Properties predicted by machine learning for possibly hypothetical materials

| crystal | functional | specific interfacial energy [J/m^2] |
|---|---|---|
| film of Nb3Au2 on ZnO (0001) | ML-r²SCAN | -0.88 |